A fitted model's guesses (not simulated directly).

## amorphous SiO$_2$/HfO$_2$ interface modified by an oxide layer of 75 at.% Ga and 25 at.% Ac on a cation basis
ML-DFT-r2SCAN results
remark: a learned potential made the glass; this method failed a lab check; the HfO2 is largely crystalline
threshold-voltage change (ΔV$_{TH}$): -0.159 V

## rhombohedral YLuO$_2$F$_2$ (space group R3m)
ML-DFT-r2SCAN results
remark: without LO-TO splitting
top zone-centre optical mode: 560 cm^-1

## orthorhombic FeTeSe (space group Pmn2$_1$)
ML-DFT-r2SCAN results
plasma frequency ω$_p$: 1.45 eV

## ZrNi$_2$Si$_2$ contact to Si(001), with Zr segregation
ML-r2SCAN with HSE06 band edges results
remark: this method failed a lab check
φ$_{Bn}$: 0.43 eV